Machine-learning estimates, not calculations

We ran ML-r2SCAN+rVV10 on rhombohedral PdCoO2 (0001)/cubic ZrO2 (110) (remark: this method failed a lab check: work of separation) and found that its work of separation is 2.53 J/m². When orthorhombic TlF (100)/orthorhombic ZrGeTe4 (010) is calculated with ML-r2SCAN+rVV10, the work of separation is 0.22 J/m². We ran ML-r2SCAN+rVV10 on Cmcm YGe(111) on P63/mmc WSe2(0001) (remark: this method failed a lab check: work of separation) and found that its work of separation is 0.53 J/m². When cubic AlSb (100)/cubic MgSe2 (100) is calculated with ML-r2SCAN+rVV10, the work of separation is 0.96 J/m². We ran ML-r2SCAN+rVV10 on CuAu (101) in contact with YF3 (010) (remark: this method failed a lab check: a work of adhesion's change between two substrates) and found that its work of separation is 0.38 J/m². We ran ML-r2SCAN+rVV10 on MoSi2-type TaNi2 (110)/cubic BaS (100) (remark: this method failed a lab check: work of separation) and found that its work of separation is 1.09 J/m². We ran ML-r2SCAN+rVV10 on hexagonal Zr5Si3 (0001)/β-PbF2 (111) (remark: this method failed a lab check: work of separation) and found that its work of separation is 1.82 J/m². We ran ML-r2SCAN+rVV10 on Na (110) in contact with CaO (110) (remark: this method failed a lab check: a work of adhesion's change between two substrates) and found that its work of separation is 0.84 J/m². We ran ML-r2SCAN+rVV10 on tetragonal Y2BiO2 (101)/rhombohedral SrSn2As2 (0001) and found that its work of separation is 0.6 J/m². We ran ML-r2SCAN+rVV10 on Bi(0001) on LiYF4(112) (scheelite structure) (remark: this method failed a lab check: a work of adhesion's change between two substrates) and found that its work of separation is 0.22 J/m². We ran ML-r2SCAN+rVV10 on cubic TmMg (100)/orthorhombic ZrGe2 (001) and found that its work of separation is 2.7 J/m². We ran ML-r2SCAN+rVV10 on cubic Fe (110)/trigonal CaCd2As2 (10-11) (remark: this method failed a lab check: work of separation) and found that its work of separation is 1.88 J/m².